{"compound": "YAl3ZnB5PO13", "space_group": "C2/c", "system": "oxygen-on-phosphorus antisite defect (OP), growth conditions giving the lowest defect formation energy", "method": "ML-r2SCAN with HSE06 band edges", "remark": "further charges may be stable", "formation energy with the Fermi level at midgap [eV]": 3.95}